Estimates, from a fitted model

For each compound: ML-estimated coefficient of linear thermal expansion [10⁻⁶/K]; ML-estimated bulk modulus [gigapascals]
HgO0.75Te0.25 (F-43m, #216): 10.9 74
Ni23C6: 10.7 210
Na3SrCr3C7O21: 16.8 68
FeNiS2: 13.6 84
RbTaH8O7: 26.2 26.0
BiS: 16.2 40.1
KTa0.54Nb0.46O3: 7.5 169
AuRu2: 8.6 240
AgNd(ZnO4)2: 10.6 94
Gd3(ReO5)2: 7.2 146
Gd1.9Pr0.1O3: 9.3 134
Na0.9Li0.1: 60.3 7.3
Mn1.28In1.72O4: 7.5 167
Lu1.97Er0.03O3: 8.0 156
Ho3Tl4.8Pb0.2: 18.7 61
Cs2Li3CaH7: 28.4 18.5
Co3B2(HfO4)3: 7.3 167
Sr3ZnSN2: 13.7 64
vanadium(III) sulfide: 14.8 88
NiNbHoC: 8.7 152
Mg5N2O10: 16.0 92
Sc5Mo18S28 (P21/c): 10.6 99
KYZr2O6 (Pm-3m, #221): 6.6 152
Ti0.8Hf0.2C0.98: 8.0 239
Sr4ErB3O10: 9.7 81
Ag0.9Pt0.1: 16.6 119
Bi3O7P: 11.7 69
ScCuSe2: 12.9 64
La6Te2O15: 9.4 122
KCl0.99Br0.01: 38.8 18.0
Nb2.4Sb0.6O2: 7.7 194
terbium trialuminide: 15.1 75